Within ML-r2SCAN, the aluminum gallium silver selenide Al3Ga3Ag2Se10 [#1] is found to have a high-frequency dielectric constant ε_∞ of 6.26. Within ML-r2SCAN, the hafnium zirconium titanium oxide Hf4Zr2Ti3O18 [#14] (remark: without LO-TO splitting) is found to have a highest optical phonon frequency at Γ of 812 cm-1.